Machine-learning estimates, not calculations

[estimated r2SCAN+rVV10] Ta (110)/MgF2 (101) (rutile structure) (remark: this method failed a lab check: a work of adhesion's change between two substrates): ideal work of separation (W_sep) = 0.94 J/m^2
[estimated r2SCAN+rVV10] ZnCl2 (110) (Pna21) on BaAgSb (10-12) (P63/mmc): separation work = 0.88 J/m^2
[estimated r2SCAN+rVV10] SrPd2 (110) (Fd-3m) on LaRhO3 (001) (Pnma) (remark: this method failed a lab check: work of separation): separation work = 2.25 J/m^2
[estimated r2SCAN+rVV10] YAg (111) (Pm-3m) on TlBiTe2 (0001) (R-3m) (remark: this method failed a lab check: work of separation): separation work = 1.86 J/m^2
[estimated r2SCAN+rVV10] NiMnSb (100) (F-43m) on Ti3SiC2 (0001) (P63/mmc): separation work = 3.76 J/m^2
[estimated r2SCAN+rVV10] YSb (100) (Fm-3m) on DyNiSb (100) (F-43m) (remark: this method failed a lab check: work of separation): separation work = 1.87 J/m^2
[estimated r2SCAN+rVV10] P63/mmc Pt2Si3(0001) on P4/nmm HfSiS(001): separation work = 0.87 J/m^2
[estimated r2SCAN+rVV10] Nb3Si (100) (P42/n) on Pb (100) (Fm-3m): separation work = 2.12 J/m^2
[estimated r2SCAN+rVV10] Pm-3m YMg(100) on C2/m Sc2Si2O7(110) (remark: this method failed a lab check: work of separation): separation work = 1.37 J/m^2
[estimated r2SCAN+rVV10] Pm-3m PrB6(111) on P63/mmc Co(0001): separation work = 2.93 J/m^2
[estimated r2SCAN+rVV10] Cr2AlC (0001) (P63/mmc) on CdS (110) (F-43m) (remark: this method failed a lab check: work of separation): separation work = 2.44 J/m^2
[estimated r2SCAN+rVV10] CoPt (101) (P4/mmm) on CdGeAs2 (101) (I-42d) (remark: this method failed a lab check: work of separation): separation work = 1.71 J/m^2
[estimated r2SCAN+rVV10] NbP (103) (I41md) on Mo (110) (Im-3m): separation work = 4.27 J/m^2
[estimated r2SCAN+rVV10] Mo2GaC (0001) (P63/mmc) on BiVO4 (11-1) (C2/c) (remark: this method failed a lab check: work of separation): separation work = 2.17 J/m^2
[estimated r2SCAN+rVV10] AgMg (110)/B-ended MgB2 (0001) (aluminium diboride structure) (remark: this method has passed no lab check, and failed one on pairs that react): ideal work of separation (W_sep) = 3.33 J/m^2
[estimated r2SCAN+rVV10] HoHg (110) (Pm-3m) on ZrB12 (100) (Fm-3m): separation work = 3.13 J/m^2